Values estimated by a neural network for possibly hypothetical materials (not calculations):

Within ML-r²SCAN+U, CrMnAsO₆ (P-1) is found to have a formation energy of -1.83 eV/atom.